Estimates for ideal, clean interfaces

| formula | method | remark | work of separation [J m-2] |
|---|---|---|---|
| film of α-GaF3(0001) on rhombohedral NiBr2(0001) | ML-estimated r2SCAN+rVV10 | - | 0.19 |
| film of cubic SrMg(100) on cubic YPt3(110) | ML-estimated r2SCAN+rVV10 | - | 4.04 |
| Fm-3m MgO(100) on R-3m NaScO2(10-14) | ML-estimated r2SCAN+rVV10 | - | 0.59 |
| R-3m KYS2(0001) on I-42d CuInSe2(101) | ML-estimated r2SCAN+rVV10 | - | 0.28 |
| film of tetragonal WSi2(110) on orthorhombic Ru2Si(001) | ML-estimated r2SCAN+rVV10 | - | 4.13 |
| film of tetragonal CaHCl(001) on orthorhombic perovskite NaMgF3(010) | ML-estimated r2SCAN+rVV10 | - | 0.42 |
| film of K(110) on rock salt-type LiCl(001) | ML-estimated r2SCAN+rVV10 | this method failed a lab check: a work of adhesion's change between two substrates | 0.33 |
| film of Sb(0001) on rutile-type OsO2(101) | ML-estimated r2SCAN+rVV10 | this method has passed no lab check, and failed one on pairs that react | 0.88 |
| film of body-centered cubic Mo(110) on cubic Ir(111) | ML-estimated r2SCAN+rVV10 | - | 6.13 |
| film of fcc Cu(110) on monoclinic HfSe3(101) | ML-estimated r2SCAN+rVV10 | this method failed a lab check: work of separation | 1.79 |
| film of face-centered cubic Al(111) on hexagonal MgB2(10-11) | ML-estimated r2SCAN+rVV10 | - | 1.98 |
| film of hexagonal Co(10-11) on B3 AlSb(110) | ML-estimated r2SCAN+rVV10 | this method failed a lab check: work of separation | 2.16 |
| film of full-Heusler Co2MnSn(110) on tetragonal TaRu(101) | ML-estimated r2SCAN+rVV10 | - | 4.17 |
| film of Fe(110) on rock salt-type TiN(110) | ML-estimated r2SCAN+rVV10 | this method has passed no lab check, and failed one on pairs that react | 3.59 |
| film of Ir(111) on rock salt-type NbC(110) | ML-estimated r2SCAN+rVV10 | this method has passed no lab check, and failed one on pairs that react | 4.89 |
| film of hexagonal V2AlC(0001) on rhombohedral BaTiF6(01-12) | ML-estimated r2SCAN+rVV10 | this method failed a lab check: work of separation | 1.18 |
| film of cubic ScB12(110) on orthorhombic BaPd(010) | ML-estimated r2SCAN+rVV10 | - | 2.2 |
| film of D8m W5Si3(110) on cubic CdS(110) | ML-estimated r2SCAN+rVV10 | this method failed a lab check: work of separation | 2.03 |
| I4/mmm MoSi2(101) on P21/c As2S3(010) | ML-estimated r2SCAN+rVV10 | this method failed a lab check: work of separation | 1.27 |
| Fm-3m Ag(111) on Pbcn V2C(110) | ML-estimated r2SCAN+rVV10 | - | 2.91 |
| I-42d AgInS2(101) on I-42d CdSnAs2(110) | ML-estimated r2SCAN+rVV10 | - | 0.48 |
| film of tetragonal BaTiO3(100) on monoclinic Ba2ZnO3(001) | ML-estimated r2SCAN+rVV10 | - | 2.02 |
| film of β-Co(100) on quartz-type AlAsO4(01-12) | ML-estimated r2SCAN+rVV10 | this method failed a lab check: work of separation | 1.67 |
| film of cubic NaBr(100) on tetragonal Na2HgO2(001) | ML-estimated r2SCAN+rVV10 | - | 0.25 |
| film of tetragonal NbRu(101) on rhombohedral RbSmS2(10-14) | ML-estimated r2SCAN+rVV10 | this method failed a lab check: work of separation | 1.7 |
| film of cubic LaS(100) on rhombohedral Ba2PCl(10-14) | ML-estimated r2SCAN+rVV10 | this method failed a lab check: work of separation | 0.65 |
| P63/mmc Ru(0001) on Fm-3m K2SnCl6(110) | ML-estimated r2SCAN+rVV10 | this method failed a lab check: work of separation | 0.81 |
| film of hexagonal GaS(0001) on cubic KCl(110) | ML-estimated r2SCAN+rVV10 | - | 0.21 |
| film of cubic Sc3InN(100) on rutile-type RuO2(110) | ML-estimated r2SCAN+rVV10 | - | 5.12 |
| film of orthorhombic Zr3AlN(001) on orthorhombic PtSi(011) | ML-estimated r2SCAN+rVV10 | - | 3.4 |
| P63/mmc GaSe(0001) on P-3m1 MgCl2(0001) | ML-estimated r2SCAN+rVV10 | - | 0.23 |
| Be(0001) on Ti-ended Ti2GaC(0001) (211 MAX structure) | ML-estimated r2SCAN+rVV10 | this method has passed no lab check, and failed one on pairs that react | 4.38 |